Predictions of a model fitted to DFT for materials that may not exist

tetragonal Sc4ZrO5(310) surface (I4/m, #87)
functional: ML-r2SCAN
work function: 2.36 eV

cubic Ti21Ga8Pt3(321) surface (Im-3m, #229)
functional: ML-r²SCAN+rVV10
work function: 3.98 eV

triclinic TiTaFeIr(100) surface (P1, #1)
functional: ML-r2SCAN
work function: 4.32 eV

rhombohedral LiSrRh4Ti2(10-10) surface (R-3m, #166)
functional: ML-r2SCAN
work function: 3.09 eV

Sc6Zn2N (Fm-3m), (311) surface
functional: ML-r2SCAN
work function: 3.34 eV

cubic Y3SrO(221) surface (Pm-3m, #221)
functional: ML-r2SCAN
work function: 2.95 eV

monoclinic Pt6Si5(10-2) surface (P21/m, #11)
functional: ML-r2SCAN
work function: 4.97 eV

trigonal Li3Mg6Sb3N2(10-12) surface (P-3m1, #164)
functional: ML-r2SCAN
work function: 3.60 eV

HoCuGe (P63mc), (11-20) surface
functional: ML-r2SCAN
work function: 3.81 eV

cubic Cr2FeGe(111) surface (Fm-3m, #225)
functional: ML-r2SCAN
work function: 4.01 eV

rhombohedral K5Sn6Te12(0001) surface (R-3m, #166)
functional: ML-r²SCAN+rVV10
work function: 4.70 eV

orthorhombic Hf2Th2B3C2(111) surface (Cmcm, #63)
functional: ML-LDA
work function: 3.30 eV